The ML-estimated static relative permittivity of LaSrO3 is usually quoted as 28.3.